# ML estimates for real and hypothetical materials (not simulated directly)

When C substituting for Bi in rhombohedral Bi2Te2Se [R-3m, no. 166] (under the most favorable growth conditions for the defect) is calculated with ML-r²SCAN+rVV10 with HSE06 band edges (remark: further charges may be stable), the formation energy E_f of the defect with charge -1 for a Fermi level at the top of the valence band is 3.70 eV.
When triclinic C11H11CaNSe7 [P-1, no. 2] is calculated with ML-r²SCAN+rVV10, the elastic stiffness C11 is 25 GPa.
When Si0.9375Ge0.0625/Si0.5Ge0.5 on Si0.375Ge0.625(001) is calculated with ML-HSE06 with spin–orbit coupling, the predicted Eg(first layer) is 0.70 eV.
When trigonal KTlTcF6 [P-31c, no. 163] is calculated with ML-r²SCAN, the hole effective mass in the ab plane is 17.4 mₑ.
We ran ML-r²SCAN+rVV10 on monoclinic PdSnTe4 [P2/m, no. 10] and found that its Fermi-level density of states is 0.437 per eV per atom.
When monoclinic SrCd2Sn2O7 [C2/m, no. 12] is calculated with ML-r²SCAN, the elastic stiffness C66 is 66.4 GPa.
We ran ML-r²SCAN on TiTa3V2 [P4/mmm] and found that its ε2 at 633 nm is 16.6.
We ran ML-r²SCAN on tetragonal FeCoIr3Pt [P4/mmm, no. 123] and found that its degree of spin polarization of the current is 3 %.
When orthorhombic NaBi(CO3)2 [Pmc21, no. 26] (300 K) is calculated with ML-r²SCAN+U, the 100 × κC/(κP + κC) is 28.6.
We ran ML-r²SCAN on MnCo5 [P21/m] and found that its universal anisotropy index (5G_V/GR + KV/KR − 6) is 1.07.
We ran ML-r²SCAN+rVV10 shifted to the HSE06 gap on rhombohedral Ag2CdGeBr6 [R3, no. 146] and found that its photon energy at which the direct absorption coefficient reaches 10 μm⁻¹ is 3.58 eV.
When tetragonal SrMg14CoO16 [P4/mmm, no. 123] is calculated with ML-r²SCAN+U, the widest gap in the phonon density of states is 15 1/cm.
We ran ML-r²SCAN on monoclinic CaRu(VO4)2 [C2/m, no. 12] and found that its density ρ is 3.76 g/cm^3.
We ran ML-r²SCAN on tetragonal Cr15Cu15B12Ir8Pt8 [P4/nmm, no. 129] and found that its elastic stiffness C12 is 142 GPa.
When Re5Mg6Pt [Immm] is calculated with ML-r²SCAN, the solar absorptance of an opaque sample is 38.5 %.
We ran ML-r²SCAN on Ti6Sn5Pt [Cmmm] and found that its minimum unscreened plasma frequency is 1.96 eV.
When rhombohedral LiPrS2 [R-3m, no. 166] is calculated with ML-r²SCAN+rVV10, the vibrational free energy F_vib at T = 100 K is 30.1 meV/atom.
We ran ML-HSE06 on Li14Sb2Se3S [C2/m] and found that its predicted band gap including spin-orbit coupling is 1.93 eV.
When monoclinic Sr2Ru2Si2B [C2/m, no. 12] is calculated with ML-r²SCAN, the interband part of Im ε(ω) at a photon energy of 0.5 eV is 18.6.
When cubic PdGe2O4 [Fd-3m, no. 227] is calculated with ML-r²SCAN, the reflectance at 450 nm is 14.6 %.
We ran ML-r²SCAN on triclinic Mg2Sc3Cu3S3O5 [P-1, no. 2] and found that its widest gap in the phonon density of states is 0 1/cm.
We ran ML-HSE06 on monoclinic Bi2CuSnO6 [P21/c, no. 14] and found that its predicted direct gap Eg^dir is 3.08 eV.
When cubic (N2H6)Br2 [Pa-3, no. 205] is calculated with ML-r²SCAN+rVV10, the spacing of the two lowest CBs is 0.83 eV.
We ran ML-r²SCAN on Sr4Cu2In [C2/c] and found that its Fermi-level density of states is 0.600 per eV per atom.